Formula & Space group & Case & Theory & Remark & Result \\
\hline
CaIn$_{2}$S$_{4}$ & #66 & (100) slab & ML-r2SCAN+rVV10 & - & ionization potential 6.59 eV \\
LaWSbO$_{6}$ & #33 & N substitutional on O (NO) & ML-DFT-HSE06 & further charges may be stable & transition level above valence band (0/-1) 1.08 eV \\
Be$_{8}$HgCd$_{7}$Ge$_{16}$As$_{32}$ & #82 & (102) slab & ML-DFT-r2SCAN & - & surface energy 0.68 J/m2 \\
HfMo$_{2}$/BP(110) stack & - & - & ML-r2SCAN with HSE06 band edges & this method failed a lab check & electron barrier 1.13 eV \\
TaCr4N5 & Cm & - & ML-DFT-PBEsol & - & resistivity at 300 K 106 μΩ cm \\
trigonal SnSe$_{2}$(0001) with a hexagonal ZrB$_{2}$(10$\bar{1}$1) overlayer & - & - & ML-r2SCAN+rVV10 & this method failed a lab check & work of separation 1.71 J/m² \\
Cu$_{2}$Sb/Si(100) stack & - & - & ML-r2SCAN with HSE06 band edges & this method failed a lab check & electron barrier 0.47 eV \\
LiPuO$_{2}$(PO$_{4}$) & #2 & - & ML-DFT-HSE06 & - & predicted band gap 3.37 eV \\